According to ML-r2SCAN+rVV10, amorphous 47.1In2O3–52.9GeO2 (mol%) (remark: a learned potential made the glass) has a mass density (ρ) of 6.0 g/cm³.
At the ML-r2SCAN level, FeGe4P4(100) surface in P1, #1 shows a VBM depth below vacuum of 5.2 eV.
At the ML-r2SCAN+rVV10 level, Ra2OHF in P3m1, #156 shows an electron band mass of 0.6 m_e.
At the ML-r2SCAN level, GaTiAgO4(103) surface in I4/mcm, #140 shows a VBM depth below vacuum of 6.1 eV.
According to ML-r2SCAN+rVV10, YSiTe3 in Pmc21, #26 has an incompressibility of 24 GPa.
At the ML-r2SCAN+rVV10 level, the monoclinic In6S7(001)/orthorhombic Sr3GeO(010) interface (remark: this method failed a lab check) shows a work per unit area to separate the interface into two free surfaces of 1.4 J/m2.
At the ML-r2SCAN+U level, Bi2Co6InO14(10-1) surface in P-1, #2 (from the bulk band edges) shows a VBM depth below vacuum of 5.4 eV.
At the ML-r2SCAN with HSE06 band edges level, the HfRh3/Si(110) metal-semiconductor junction, with Er segregated at the interface (remark: this method failed a lab check; 4f levels left out) shows a φ_Bn of 0.5 eV.
According to ML-r2SCAN+U, PbNi2Ba3O8 in Pm, #6 (remark: without LO-TO splitting) has a highest-frequency Γ mode without LO–TO splitting of 593 cm-1.
At the ML-r2SCAN level, the Er5Ga3/GaAs(110) metal-semiconductor junction shows an interfacial energy per unit area (γ_int) of -1.2 J/m2.
According to ML-r2SCAN, CaSb3 in I4/mmm, #139 (remark: without LO-TO splitting) has a highest-frequency Γ mode without LO–TO splitting of 169 cm-1.
According to ML-r2SCAN with HSE06 band edges, an antimony substitutional on selenium in Ag8SiSe6 in Pmn21, #31 (in the growth that favours it most) (remark: further charges may be stable) has a ΔH_f (E_F = E_VBM + E_g/2) of 1.1 eV.
At the ML-PBEsol level, Rh5Ir8C12 in C2/m, #12 shows an electron-phonon resistivity at 300 K of 23 uOhm cm.
At the ML-r2SCAN+rVV10 level, La2SbTe(0001) surface in R3m, #160 shows a work function Φ of 4.1 eV.
According to ML-HSE06, a neutral missing oxygen atom in cubic W2ZrO8 in P213, #198 (O-rich) has an E_f of 4.9 eV.
According to ML-r2SCAN, amorphous Se51Zr28P21 oxide (remark: a learned potential made the glass) has a DC dielectric constant of 10.
At the ML-r2SCAN level, Ga2HgTi(212) surface in P4/mmm, #123 shows a surface energy per unit area of 0.9 J/m2.
At the ML-r2SCAN+rVV10 level, the (10-1) surface of Mg3In8GaGe4Rh16 in P1 shows a surface energy per unit area of 1.6 J/m2.
According to ML-HSE06, Tl3SbBr6 in P42/m, #84 has an ε_inf of 5.2.
At the ML-HSE06+SOC level, the junction between In0.375Ga0.625P0.5Sb0.5 and InxAl1−xAs (x = 0.125), (001) orientation, at the in-plane lattice constant of AlAs0.875Sb0.125 (remark: this method failed a lab check) shows a VBO (In0.375Ga0.625P0.5Sb0.5 relative to In0.125Al0.875As) of 1.0 eV.
According to ML-r2SCAN, the (010) surface of FeCoSi in Cmmm has a surface energy per unit area of 2.0 J/m2.
At the ML-r2SCAN on a learned potential's paths level, palladium diffusing interstitially in Pd14CdZnS4 in I4/mmm, #139 (path: the easiest) shows a migration barrier of 0.6 eV.
At the ML-r2SCAN level, Sn2Ti3O10 in P42/mnm, #136 shows an average LTC at 300 K excluding isotope scattering, from r2SCAN Boltzmann transport calculations of 4 W/(m·K).
At the ML-r2SCAN level, the (210) surface of Ba2SnTaO6 in Fm-3m shows a surface energy per unit area of 0.7 J/m2.